crystal & method & remark & work of separation [J/m2] \\
\hline
InGaSb2(112) [zincblende (110)] deposited on Ge2Sb2Te5(0001) & ML-r2SCAN+rVV10 & this method failed a lab check & 0.29 \\
Na2Se(110) deposited on ZrAl3(001) & ML-r2SCAN+rVV10 & this method failed a lab check & 0.91 \\
Sr2PdO3(001) deposited on B6As(01-12) & ML-r2SCAN+rVV10 & this method failed a lab check & 1.45 \\
LaLuO3(001) deposited on cubic La2O3(110) & ML-r2SCAN+rVV10 & this method failed a lab check & 1.60 \\